Surrogate-model predictions

F-43m BAs(111)B on P42/m La2Pd2O5(100); surrogate r2SCAN+rVV10; work of separation W_sep 1.84 J/m2